{"compound": "Mg₃Hf₂NbN₆", "space_group": "C2/m, no. 12", "method": "ML-DFT (r2SCAN)", "bulk resistivity × electron mean free path [×10⁻¹⁶ Ω m²]": 25.4}